| Crystal | Symmetry | Functional | Vibrational Helmholtz energy A_vib at 600 K [meV per atom] |
|---|---|---|---|
| triclinic P3Sr | No. 2 | ML-r²SCAN | -116 |
| monoclinic Bi32Ca15MgO64 | No. 12 | ML-r2SCAN+rVV10 | -102 |